Approximate values: calculated results with some random noise added.

For a system consisting of O as an interstitial at the interface of Si0.75Ge0.25 on Si(001) (1.69×10¹⁴ per cm²) (remark: the alloy is an ordered stand-in; a nearly equal site gives another shift), the approximate DFT (r2SCAN) interface segregation energy E_seg with respect to bulk Si is about -0.08 eV.
For Pb incorporated on Ge or Si sites at the boundary between the Si0.75Ge0.25 layer and the underlying Si(110) (at a coverage of 0.6 × 10¹⁴ atoms cm⁻²) (remark: the alloy is an ordered stand-in), approximate DFT (r2SCAN) gives the dopant energy at the interface relative to that in bulk Si0.75Ge0.25 as about -0.07 eV.
When interstitial Cl at the Si0.5Ge0.5/Si(001) interface (at a coverage of 0.84 × 10¹⁴ atoms cm⁻²) (remark: the alloy is an ordered stand-in) is treated with approximate DFT (r2SCAN), the interface segregation energy E_seg with respect to bulk Si is about 0.02 eV.
[approximate hybrid DFT (HSE06)] The dopant energy at the interface relative to that in bulk InP for interfacial Fe occupying Ga or In lattice sites in the In0.5Ga0.5As/InP(001) heterostructure (at a coverage of 1.43 × 10¹⁴ atoms cm⁻²) is -0.02 eV.
For interfacial As-site P in the In0.25Ga0.75As/GaAs(001) heterostructure (at a coverage of 1.56 × 10¹⁴ atoms cm⁻²), we find the approximate DFT (r2SCAN) dopant energy at the interface relative to that in bulk GaAs to be 0.05 eV.
In the approximate DFT (r2SCAN) description of interfacial Sn occupying Al or Ga lattice sites in the AlAs/GaAs(001) heterostructure (at a coverage of 0.78 × 10¹⁴ atoms cm⁻²), the dopant energy at the interface relative to that in bulk AlAs is about -0.07 eV.
